A fitted model's guesses for real and hypothetical materials:

rhodium(001) in contact with tetragonal zirconia-structured zirconia(001) by ML-r²SCAN+rVV10 with HSE06 band edges -> Schottky barrier height for electrons 1.8 eV
TaTeBr₂ homobilayer by ML-r²SCAN+rVV10 (remark: this method failed a lab check) -> work of adhesion 0.25 J/m2
In₂SiSe₅ (P2₁/c, #14) by ML-r²SCAN+rVV10 (remark: without LO-TO splitting) -> highest phonon wavenumber at q = 0 (without LO–TO splitting) 469 cm⁻¹
Ac₂Si₂O₇(110) surface (C2/c, #15), from the bulk band edges by ML-r2SCAN -> valence band maximum below the vacuum level 6.2 eV
CuSnP₂ (I-42d, #122) by ML-r2SCAN -> Drude plasma frequency 4.4 eV
Ga₂Zr₃N₄ (R3m, #160) by ML-r2SCAN -> ΔEf -1.3 eV atom⁻¹
Bi₃AlMo₂O₁₂(100) surface (C2/c, #15) by ML-r2SCAN -> surface energy 0.5 J/m2
SrCaSe₂(21-34) surface (R-3m, #166), from the bulk band edges by ML-r²SCAN+rVV10 -> valence band maximum below the vacuum level 4.8 eV
amorphous W₀.₇₉Si₀.₂₁O₂.₂₇₉N₀.₃₄₁ by ML-r²SCAN with HSE06's shift (remark: a learned potential made the glass; this method failed a lab check) -> estimated Tauc bandgap Eg 3.7 eV
orthorhombic CsS(101) deposited on cubic magnesium germanide (110) by ML-r²SCAN+rVV10 with HSE06 band edges -> valence band offset Ev(CsS) − Ev(Mg₂Ge) -2.2 eV
Y₄CoNi₂Pt (P3m1, #156) by ML-r2SCAN -> Drude plasma frequency 2.5 eV
yttrium(III) fluoride (Pnma, #62), Mg atom occupying an Y lattice site by ML-HSE06 (remark: further charges may be stable) -> donor level (+1/0) above Ev 0.9 eV
Mn₃Mg gate on silica by ML-r2SCAN (remark: a learned potential made the glass) -> unrelaxed W_sep 1.2 J/m2
Ba3GeO (Pnma), neutral O vacancy, O-rich by ML-HSE06 -> energy of formation 6.3 eV
VBN₂ (R3m, #160) by ML-r2SCAN -> estimated electronic band gap 0.4 eV
Ba(AsF₆)F (P-1, #2), Ba-on-F antisite by ML-r²SCAN with HSE06 band edges (remark: further charges may be stable) -> acceptor level (0/-1) above Ev 4.6 eV
strontium hafnate/lanthanum gallate heterojunction grown on NdGaO₃(001) by an ML model of a dielectric-dependent hybrid + spin-orbit coupling (remark: this method failed a lab check) -> conduction band offset Ec(LaGaO₃) − Ec(SrHfO₃) -0.2 eV
Mo₃Ir gate on hafnium oxide, with 7 interfacial O atoms per nm² by ML-r2SCAN (remark: a learned potential made the glass) -> unrelaxed W_sep 2.9 J/m2
β-(Al₀.₃₇₅Ga₀.₆₂₅)₂O₃/β-Al₀.₇₅In₀.₅Ga₀.₇₅O₃ heterojunction grown on β-Ga₂O₃(001) by an ML model of a dielectric-dependent hybrid + spin-orbit coupling (remark: this method failed a lab check) -> valence band offset Ev(β-Al₀.₇₅Ga₁.₂₅O₃) − Ev(β-Al₀.₇₅In₀.₅Ga₀.₇₅O₃) -0.2 eV
Na₂SrF₈ (C2/m, #12) by ML-r2SCAN -> hole effective mass mp* 6 m_e
Ac2S3 (Pnma), S on Ac's site by ML-HSE06 (remark: further charges may be stable) -> donor level (+1/0) above Ev 0.8 eV
CsGa₂AsS₂ (P-4m2, #115) by ML-r²SCAN+rVV10 -> ΔEf -0.9 eV atom⁻¹
amorphous 54TiO₂·26.3B₂O₃·19.7Y₂O₃ by ML-r²SCAN+rVV10 (remark: a learned potential made the glass) -> energy of formation -3.2 eV atom⁻¹
Cs₄Tm₄CdNi₃Se₁₂ (Cmcm, #63) by ML-r²SCAN and r²SCAN+rVV10 -> static relative permittivity 13